# Neural-network predictions for possibly hypothetical materials

With ML-r2SCAN meta-GGA, we obtain for monoclinic Y<sub>6</sub>C<sub>3</sub>OS<sub>2</sub> (C2/m, monoclinic) a plasma energy ħω_p of 0.8 eV. With ML-r2SCAN+rVV10, we obtain for monoclinic Zn<sub>2</sub>TiTe<sub>4</sub> (Cm, monoclinic) a plasma energy ħω_p of 0.6 eV. Calculations on trigonal Y<sub>2</sub>Er<sub>2</sub>CoCuNi<sub>6</sub>Ge<sub>8</sub> (P3m1, trigonal) with ML-r2SCAN meta-GGA yield a plasma energy ħω_p of 3.7 eV. Calculations on monoclinic BaSr<sub>2</sub>RuO<sub>6</sub> (P2<sub>1</sub>/c, monoclinic) with ML-r2SCAN meta-GGA yield a plasma energy ħω_p of 0.4 eV.